# Machine-learning estimates

Formula & Theory & Remark & Hole barrier from the first layer into the second [eV] \\
\hline
In$_{x}$Al$_{1-x}$P (x = 0.0625)/In$_{x}$Ga$_{1-x}$Sb (x = 0.125) interface on a (001) GaSb substrate & ML-HSE06 with spin–orbit coupling & this method failed a lab check & -1.02 \\